Machine-learning estimates, not calculations

I4/mmm MoSi2(001) on P6/mmm YSi2(10-10) was studied in ML-estimated r2SCAN+rVV10, where its separation work equals 2.19 J m-2.

Within ML-estimated r2SCAN+rVV10, Fm-3m Pt(100) on an I4<sub>1</sub>/amd TiO<sub>2</sub>(112) substrate (remark: this method failed a lab check: work of separation) is found to have a separation work of 1.16 J m-2.

Li(110) on O-terminated PtCoO<sub>2</sub>(01−11) was studied in ML-estimated r2SCAN+rVV10 (remark: this method has passed no lab check, and failed one on pairs that react), where its ideal work of separation (W<sub>sep</sub>) equals 3.47 J m-2.

P-6m2 ZrTe(11-20) on a Fm-3m CaS(100) substrate was studied in ML-estimated r2SCAN+rVV10 (remark: this method failed a lab check: work of separation), where its separation work equals 0.63 J m-2.

Within ML-estimated r2SCAN+rVV10, Fm-3m Al(111) on C2/m CuAl(10-1) is found to have a separation work of 2.08 J m-2.

I4/mmm TaNi2(001) on Pm-3m YZn(110) was studied in ML-estimated r2SCAN+rVV10, where its separation work equals 3.68 J m-2.

F-43m CdS(111)A on a F-43m AlAs(111)A substrate was studied in ML-estimated r2SCAN+rVV10, where its separation work equals 1.39 J m-2.

P4/mbm Ta<sub>3</sub>B<sub>2</sub>(100) on a Fm-3m NdTe(100) substrate was studied in ML-estimated r2SCAN+rVV10, where its separation work equals 2.35 J m-2.